formula  theory  work of adhesion W<sub>adh</sub> for rigid separation [J/m2]
monolayer h-BN on NiSi2(111)  ML-r2SCAN+rVV10  0.3
single-layer α-In<sub>2</sub>Se<sub>3</sub> (octahedral In down) contacted by Cd(0001)  ML-r2SCAN+rVV10  0.6
single-layer ZrS<sub>3</sub> contacted by NiTe<sub>2</sub>  ML-r2SCAN+rVV10  0.3
monolayer PtS2 on Pd(111)  ML-r2SCAN+rVV10  1.8
single-layer HfS<sub>2</sub> contacted by Bi(0001)  ML-r2SCAN+rVV10  0.3
monolayer GeS on Ag(100)  ML-r2SCAN+rVV10  0.8
single-layer WSSe (S side down) contacted by Hf(10-10)  ML-r2SCAN+rVV10  3.3
single-layer ZrSe<sub>2</sub> contacted by Cd(10-10)  ML-r2SCAN+rVV10  0.5
single-layer BiOI contacted by Ir(100)  ML-r2SCAN+rVV10  1.0
monolayer MoSi2N4 on Sn(100)  ML-r2SCAN+rVV10  0.3
monolayer PbI2 on In(001)  ML-r2SCAN+rVV10  0.2
single-layer GaS contacted by MoSi<sub>2</sub>(110)  ML-r2SCAN+rVV10  0.6
single-layer BiOCl contacted by Ru(10-11)  ML-r2SCAN+rVV10  0.6
single-layer HfSe<sub>2</sub> contacted by Sn(101)  ML-r2SCAN+rVV10  0.4
monolayer HfS2 on IrTe2  ML-r2SCAN+rVV10  0.3
single-layer MoSSe (S side down) contacted by In(001)  ML-r2SCAN+rVV10  0.5
single-layer MoSSe (Se side down) contacted by TiS<sub>2</sub>  ML-r2SCAN+rVV10  0.3
monolayer SnS2 on NbC(100)  ML-r2SCAN+rVV10  1.1
single-layer MoTe<sub>2</sub> contacted by NbS<sub>2</sub>  ML-r2SCAN+rVV10  0.4
single-layer MoSSe (S side down) contacted by Tl(0001)  ML-r2SCAN+rVV10  0.5
monolayer PtTe2 on RuAl(110)  ML-r2SCAN+rVV10  1.9
single-layer Bi<sub>2</sub>Se<sub>3</sub> contacted by Ag(100)  ML-r2SCAN+rVV10  0.8
single-layer TiS<sub>3</sub> contacted by Cd(0001)  ML-r2SCAN+rVV10  0.6
single-layer GeS contacted by Ru(11-20)  ML-r2SCAN+rVV10  4.9
single-layer Sb<sub>2</sub>Te<sub>3</sub> contacted by Ru(0001)  ML-r2SCAN+rVV10  2.0
single-layer ZrS<sub>3</sub> contacted by VSe<sub>2</sub>  ML-r2SCAN+rVV10  0.3
single-layer MoSe<sub>2</sub> contacted by ZrTe<sub>2</sub>  ML-r2SCAN+rVV10  0.3
single-layer ZrSe<sub>2</sub> contacted by TiN(110)  ML-r2SCAN+rVV10  1.5
single-layer GeS contacted by ZrSiSe  ML-r2SCAN+rVV10  0.3
monolayer BiOI on As(0001)  ML-r2SCAN+rVV10  0.2
monolayer ZrNCl on Pb(110)  ML-r2SCAN+rVV10  0.3
single-layer BiOI contacted by Pt<sub>3</sub>Sn(111)  ML-r2SCAN+rVV10  0.4